Machine-learning estimates, not calculations

{"formula": "CaZn₂As₂ (101̄1) on top of Ca₂Al₂O₅ (110)", "xc": "ML-predicted r2SCAN+rVV10", "interfacial work of separation [J/m^2]": 1.1}
{"formula": "Pm-3n V3Si(111) on Fd-3m C(111)", "xc": "ML-predicted r2SCAN+rVV10", "remark": "this method failed a lab check: work of separation", "interfacial work of separation [J/m^2]": 5.8}
{"formula": "Ca₂SnO₄ (111) on top of SrCN₂ (011̄2)", "xc": "ML-predicted r2SCAN+rVV10", "interfacial work of separation [J/m^2]": 0.9}
{"formula": "P4132 Ta3Al2C(110) on F-43m ZnSe(110)", "xc": "ML-predicted r2SCAN+rVV10", "remark": "this method failed a lab check: work of separation", "interfacial work of separation [J/m^2]": 1.7}
{"formula": "InTe (110) on top of Al (100)", "xc": "ML-predicted r2SCAN+rVV10", "interfacial work of separation [J/m^2]": 0.9}
{"formula": "Ta₂B (211) on top of LaSe (100)", "xc": "ML-predicted r2SCAN+rVV10", "interfacial work of separation [J/m^2]": 2.2}
{"formula": "Li (110) on top of rhombohedral CuAlO₂ (011̄2)", "xc": "ML-predicted r2SCAN+rVV10", "remark": "this method failed a lab check: work of separation", "interfacial work of separation [J/m^2]": 1}
{"formula": "TiSi₂ (111) [Fddd] on top of YAg (111)", "xc": "ML-predicted r2SCAN+rVV10", "interfacial work of separation [J/m^2]": 2.6}
{"formula": "Tm (101̄1) on top of TaTe₂ (201̄)", "xc": "ML-predicted r2SCAN+rVV10", "interfacial work of separation [J/m^2]": 2.2}
{"formula": "Fd-3m Pd13Te3(111) on R-3 MnTiO3(0001)", "xc": "ML-predicted r2SCAN+rVV10", "remark": "this method failed a lab check: work of separation", "interfacial work of separation [J/m^2]": 1.5}
{"formula": "P21/c MoO2(100) on Fddd RuGa2(001)", "xc": "ML-predicted r2SCAN+rVV10", "remark": "this method failed a lab check: work of separation", "interfacial work of separation [J/m^2]": 1.7}
{"formula": "MgAg (110) on top of MgGeP₂ (110)", "xc": "ML-predicted r2SCAN+rVV10", "remark": "this method failed a lab check: work of separation", "interfacial work of separation [J/m^2]": 1.3}
{"formula": "V(110) on ZnO(11−20) (wurtzite structure)", "xc": "ML-predicted r2SCAN+rVV10", "remark": "this method failed a lab check: a work of adhesion's change between two substrates", "interfacial work of separation [J/m^2]": 3.2}
{"formula": "P63/mmc AuSn(10-10) on P-6m2 NbN(10-10)", "xc": "ML-predicted r2SCAN+rVV10", "interfacial work of separation [J/m^2]": 1}
{"formula": "NbAu₂ (101̄1) on top of AgSbF₆ (110)", "xc": "ML-predicted r2SCAN+rVV10", "remark": "this method failed a lab check: work of separation", "interfacial work of separation [J/m^2]": 1.4}
{"formula": "P-6m2 MoC(10-10) on P4/nmm LaOF(101)", "xc": "ML-predicted r2SCAN+rVV10", "remark": "this method failed a lab check: work of separation", "interfacial work of separation [J/m^2]": 1.1}
{"formula": "ThNi₂ (0001) on top of monoclinic HfO₂ (101̄)", "xc": "ML-predicted r2SCAN+rVV10", "remark": "this method failed a lab check: work of separation", "interfacial work of separation [J/m^2]": 1.9}
{"formula": "Im-3m Fe(110) on Pn-3m Ag2O(110)", "xc": "ML-predicted r2SCAN+rVV10", "remark": "this method failed a lab check: work of separation", "interfacial work of separation [J/m^2]": 3.1}
{"formula": "NiAl (110) coating on B-terminated Ta₂B (001)", "xc": "ML-predicted r2SCAN+rVV10", "remark": "this method has passed no lab check, and failed one on pairs that react", "interfacial work of separation [J/m^2]": 3.6}
{"formula": "ScSi (111) on top of Os (101̄1)", "xc": "ML-predicted r2SCAN+rVV10", "interfacial work of separation [J/m^2]": 5.2}
{"formula": "I41/amd Sn(110) on I4/mmm Sr2TiO4(110)", "xc": "ML-predicted r2SCAN+rVV10", "remark": "this method failed a lab check: work of separation", "interfacial work of separation [J/m^2]": 0.6}
{"formula": "ZrH₂ (101) on top of V₂C (110)", "xc": "ML-predicted r2SCAN+rVV10", "interfacial work of separation [J/m^2]": 3}
{"formula": "P63/mmc Os(0001) on P4/mmm FePd(101)", "xc": "ML-predicted r2SCAN+rVV10", "interfacial work of separation [J/m^2]": 4.9}
{"formula": "Dy (101̄1) on top of Nb₂B₃ (010)", "xc": "ML-predicted r2SCAN+rVV10", "interfacial work of separation [J/m^2]": 3.3}